ML estimates for real and hypothetical materials (not first-principles results).

(10-12) trigonal Al14ZnTe21Se surface (P3121, #152) by ML-r2SCAN+rVV10 => surface energy 0.48 J/m2
(10-11) rhombohedral UIn3 surface (R-3m, #166) by ML-r²SCAN => surface energy 0.90 J/m2
(10-11) rhombohedral ScIn3Se6 surface (R3, #146) by ML-r2SCAN+rVV10 => surface energy 0.50 J/m2
(110) orthorhombic Nd3Fe2Co3Bi2O15 surface (Cmm2, #35) by ML-r2SCAN+U => surface energy 1.20 J/m2